crystal, space group, method, formation energy per atom [eV atom⁻¹]
AcFe2O5Ra, No. 123, ML-r2SCAN, -2.48